Machine-learning estimates, not calculations

## CoAl(110) on NaCl(001) (rock salt structure)
ML-predicted r2SCAN+rVV10 results
remark: this method failed a lab check: a work of adhesion's change between two substrates
ideal work of separation (W_sep): 0.32 J m⁻²

## Ti8C5(01-12) (R-3m)/ScS(100) (Fm-3m) interface
ML-predicted r2SCAN+rVV10 results
separation work: 1.42 J m⁻²

## HfIr3(100) (Pm-3m)/PaAs2(001) (P4/nmm) interface
ML-predicted r2SCAN+rVV10 results
separation work: 4.88 J m⁻²

## PdHg(101) (P4/mmm)/Ag2ZnSiS4(010) (Pc) interface
ML-predicted r2SCAN+rVV10 results
remark: this method failed a lab check: work of separation
separation work: 0.82 J m⁻²

## Bi(01-15) (R-3m)/HfRu(100) (Pm-3m) interface
ML-predicted r2SCAN+rVV10 results
separation work: 2.57 J m⁻²

## NbPd3(001) (I4/mmm)/Cu3Au(100) (Pm-3m) interface
ML-predicted r2SCAN+rVV10 results
separation work: 4.67 J m⁻²

## ThNi2(0001) (P6/mmm)/PtCoO2(0001) (R-3m) interface
ML-predicted r2SCAN+rVV10 results
separation work: 5.37 J m⁻²

## Bi2TeO5(100) (Aem2)/SiGe(110) (F-43m) interface
ML-predicted r2SCAN+rVV10 results
separation work: 1.16 J m⁻²